Estimates for ideal, clean interfaces

[ML-predicted r2SCAN+rVV10] La4Ti3O12(0001) with a Zn(0001) overlayer (remark: this method failed a lab check: work of separation): work of separation = 0.71 J/m²
[ML-predicted r2SCAN+rVV10] Cu(111)/Pd-terminated PdCoO2(0001) (delafossite structure) (remark: this method has passed no lab check, and failed one on pairs that react): work of separation = 4.21 J/m²
[ML-predicted r2SCAN+rVV10] B13C2(0001) with a HfIr3(110) overlayer: work of separation = 4.71 J/m²
[ML-predicted r2SCAN+rVV10] PrHg(110) with a Ta2C(01-11) overlayer: work of separation = 2.29 J/m²
[ML-predicted r2SCAN+rVV10] CuAu(101)/YF3(001) (β-YF3 structure) (remark: this method failed a lab check: a work of adhesion's change between two substrates): work of separation = 0.57 J/m²
[ML-predicted r2SCAN+rVV10] TiPtSn(100) with an YZn(111) overlayer (remark: this method failed a lab check: work of separation): work of separation = 2.58 J/m²
[ML-predicted r2SCAN+rVV10] Ag(110) with a LaPb3(110) overlayer: work of separation = 1.55 J/m²
[ML-predicted r2SCAN+rVV10] WTe2(001) with a Mo2C(010) overlayer: work of separation = 1.42 J/m²
[ML-predicted r2SCAN+rVV10] Fm-3m Ag(111) on I41md TaP(101): work of separation = 2.08 J/m²
[ML-predicted r2SCAN+rVV10] P-3m1 Ag2F(01-11) on F-43m ZnTe(110) (remark: this method failed a lab check: work of separation): work of separation = 0.89 J/m²
[ML-predicted r2SCAN+rVV10] Ba3In2O6(001) with a SiO2(101) [P41212] overlayer: work of separation = 1.97 J/m²
[ML-predicted r2SCAN+rVV10] Pnma MoO3(100) on P-3m1 ZrS2(0001): work of separation = 0.17 J/m²